Estimates from a network trained on simulations for materials that may not exist:

We ran ML-r2SCAN+rVV10 on bilayer SnTe2 (remark: this method failed a lab check) and found that its work of separation is 0.323 J/m². When 2L-IrI3 is calculated with ML-r2SCAN+rVV10 (remark: this method failed a lab check), the work of separation is 0.251 J/m². We ran ML-r2SCAN+rVV10 on 2L-TaSe2 (remark: this method failed a lab check) and found that its work of separation is 0.359 J/m². We ran ML-r2SCAN+rVV10 on 2L-MnSe2 (remark: this method failed a lab check) and found that its work of separation is 0.316 J/m². When 2L-ZnTeSe3 is calculated with ML-r2SCAN+rVV10 (remark: this method failed a lab check), the work of separation is 0.322 J/m². We ran ML-r2SCAN+rVV10 on bilayer HfTiTe4 (remark: this method failed a lab check) and found that its work of separation is 0.338 J/m². When 2L-ScPS4 is calculated with ML-r2SCAN+rVV10 (remark: this method failed a lab check), the work of separation is 0.229 J/m². We ran ML-r2SCAN+rVV10 on 2L-Zr2SiAsS2 (remark: this method failed a lab check) and found that its work of separation is 0.423 J/m². We ran ML-r2SCAN+rVV10 on 2L-CuBr2 (remark: this method failed a lab check) and found that its work of separation is 0.219 J/m². When 2L-YPS4 is calculated with ML-r2SCAN+rVV10 (remark: this method failed a lab check), the work of separation is 0.217 J/m². We ran ML-r2SCAN+rVV10 on bilayer FeBr2 (space group 166) (remark: this method failed a lab check) and found that its work of separation is 0.214 J/m². When 2L-TaNi2SSe is calculated with ML-r2SCAN+rVV10 (remark: this method failed a lab check), the work of separation is 0.368 J/m².